Machine-learning estimates, not calculations

We ran estimated r2SCAN on the Ba_Zr-V_Zr pair, q = -6 in ZrO2 (P21/c) (monoclinic) and found that its energy barrier for diffusion (excluding formation) is 2.98 eV.

We ran surrogate r2SCAN on the -1 state of interstitial Br atoms in GaSb (F-43m) (zinc-blende) and found that its rate-limiting migration barrier is 0.98 eV.

When migration of interstitial hafnium in CdTe (F-43m) (zinc-blende, charge +4) is calculated with estimated r2SCAN, the kinetic barrier to long-range diffusion is 1.48 eV.

When the +1 state of In_C + V_C complex in SiC (P63mc) (4H) is calculated with ML-HSE06, the migration enthalpy is 5.82 eV.

When Fe hopping via vacancies in ZnSe (F-43m) (zinc-blende, on Zn's site, paired with a vacancy of Zn, charge -3) is calculated with ML-predicted r2SCAN, the migration enthalpy is 1.3 eV.

When Br migration by the interstitial mechanism in WS2 (P63/mmc) (bulk 2H, charge -1) is calculated with estimated HSE06, the migration barrier is 0.98 eV.

We ran ML-predicted r2SCAN on mobile interstitial Fe in the +3 charge state in HfO2 (polar orthorhombic) and found that its migration enthalpy is 2.89 eV.

We ran estimated r2SCAN on the interstitial P atom in the +1 charge state in Al2O3 (C2/m) (θ-phase) and found that its migration barrier is 0.64 eV.

We ran ML-r2SCAN on mobile interstitial Ge in charge state -2 in InP (zinc-blende) and found that its long-range migration barrier is 1.04 eV.

We ran ML-predicted r2SCAN on diffusion of interstitial vanadium in Hf1 O4 Si1 (#141) (zircon-type, neutral charge state) and found that its migration barrier is 0.9 eV.

When W_i in the +2 charge state in rhombohedral YOF is calculated with ML-predicted HSE06, the migration barrier is 1.8 eV.

When As atom at an interstitial site, q = 0 in Si (diamond-cubic) is calculated with ML-HSE06, the long-range migration barrier is 0.52 eV.

When interstitial Te [+4] in GeO2 (rutile) is calculated with ML-r2SCAN, the long-range migration barrier is 2.27 eV.

We ran surrogate r2SCAN on the interstitial Si atom in charge state +4 in SnO (tetragonal) and found that its migration barrier is 1.53 eV.

We ran surrogate HSE06 on migration of interstitial nickel in TiO2 (I41/amd) (anatase, charge +1) and found that its migration energy is 0.71 eV.

When Ni migration by the interstitial mechanism in In2O3 (Ia-3) (bixbyite, charge 0) is calculated with surrogate r2SCAN, the migration enthalpy is 1 eV.

When interstitial In in the +1 charge state in ZnTe (zinc-blende) is calculated with ML-r2SCAN, the diffusion barrier is 1.12 eV.

When interstitial Br diffusion in AlAs (F-43m) (zinc-blende, charge +1) is calculated with ML-estimated r2SCAN, the migration barrier is 1.28 eV.

When interstitial Si atoms in charge state -2 in LaAlO3 (R-3c) (rhombohedral) is calculated with ML-estimated HSE06, the diffusion barrier is 1.37 eV.

We ran ML-r2SCAN on the +3 state of Br(S) diffusing via V(S) in ZnS (F-43m) (zinc-blende) and found that its migration barrier is 1.64 eV.

When Mn_B bound to a nearest-neighbour B vacancy carrying total charge +1 in zinc-blende BAs is calculated with ML-HSE06, the migration barrier is 4.08 eV.

We ran ML-estimated HSE06 on substitutional W on the Ga sublattice diffusing with a Ga vacancy in charge state -2 in β-Ga2O3 and found that its energy barrier for diffusion (excluding formation) is 2.95 eV.

When interstitial La diffusion in LiTaO3 (R3c) (rhombohedral, charge +3) is calculated with estimated r2SCAN, the energy barrier for diffusion (excluding formation) is 2.79 eV.

We ran estimated r2SCAN on Se_int(+2) in Si3N4 (P63/m) (β-phase) and found that its migration energy is 0.33 eV.

We ran ML-estimated HSE06 on W atom at an interstitial site carrying total charge +3 in Sc2O3 (bixbyite) and found that its migration barrier is 2.39 eV.

We ran ML-r2SCAN on interstitial La diffusion in CaF2 (Fm-3m) (fluorite-type, charge +3) and found that its energy barrier for diffusion (excluding formation) is 2.86 eV.

When Co_Si + V_Si complex in NiSi (orthorhombic) is calculated with ML-estimated r2SCAN, the migration barrier is 1.74 eV.

We ran ML-r2SCAN on carbon hopping via vacancies in Y3Al5O12 (Ia-3d) (garnet, on O's site, paired with a vacancy of O, charge +2) and found that its hopping barrier for long-range diffusion is 1.84 eV.

We ran ML-r2SCAN on interstitially diffusing Pd [+2] in Si2N2O (Cmc21) (orthorhombic) and found that its migration barrier is 0.57 eV.